Surrogate-model predictions

Calculations on the Mn_{Ga}–Clᵢ center in wurtzite GaN with surrogate DFT-HSE06 yield a binding energy of the complex for (Mn_{Ga}–Clᵢ)⁺¹ formed from Mn_{Ga}⁰ + Clᵢ⁺¹ (isolated defects minus complex) of 1 eV.
Calculations on La on Ti's site next to N on O's site in anatase TiO2 [I41/amd] with ML-estimated DFT-HSE06 yield a binding energy of the complex for Fermi level at the conduction band minimum (isolated defects minus complex) of -0.44 eV.